tetragonal Rb₂SiTe₄Zn (I4̄), calculated at 300 K by ML-r²SCAN+rVV10 => lattice thermal conductivity without isotope scattering 0.48 W/m-K
cubic cadmium ferrite (Fd3̄m), calculated at 300 K by ML-r²SCAN+U => lattice thermal conductivity without isotope scattering 9.7 W/m-K